hexagonal MnTe (10-10) grown on matlockite-type PbBrF (001) | ML-r2SCAN+rVV10 with HSE06 band edges | VBO (film − the substrate) 2.2 eV
F-43m HfPdSn(110) on Pnma CaSnO3(100) | ML-r2SCAN+rVV10 with HSE06 band edges | VBO (film − the substrate) 3.7 eV
tetragonal MgSiAs2 (001) grown on orthorhombic BaZnOS (010) | ML-r2SCAN+rVV10 with HSE06 band edges | VBO (film − the substrate) 1.6 eV
P-3m1 TiS2(0001) on R-3m B(10-11) | ML-r2SCAN+rVV10 with HSE06 band edges | VBO (film − the substrate) 0.2 eV
Pnma SrCaSi(100) on F-43m YPtSb(110) | ML-r2SCAN+rVV10 with HSE06 band edges | VBO (film − the substrate) -0.7 eV
fluorite CaF2 (110) grown on tetragonal Ca4As2O (001) | ML-r2SCAN+rVV10 with HSE06 band edges | VBO (film − the substrate) -6.3 eV
orthorhombic Sr2Ge (100) grown on tetragonal CuGaTe2 (110) | ML-r2SCAN+rVV10 with HSE06 band edges | VBO (film − the substrate) 0.2 eV
R-3m RbNdSe2(10-14) on Fm-3m GeTe(110) | ML-r2SCAN+rVV10 with HSE06 band edges (remark: 4f levels left out) | VBO (film − the substrate) -1.4 eV
cubic InP (110) grown on wurtzite-derived Mg2PN3 (100) | ML-r2SCAN+rVV10 with HSE06 band edges | VBO (film − the substrate) 0.4 eV
P-3m1 MgI2(0001) on Fd-3m Si(111), fit 2 | ML-r2SCAN+rVV10 with HSE06 band edges | VBO (film − the substrate) -1.8 eV
F-43m LiZnN(110) on P-4m2 InGaP2(100) [zincblende (110)] | ML-r2SCAN+rVV10 with HSE06 band edges | VBO (film − the substrate) -0.3 eV
R3m Sb2TeSe2(0001) on P42/mnm MgF2(110) | ML-r2SCAN+rVV10 with HSE06 band edges | VBO (film − the substrate) 6.3 eV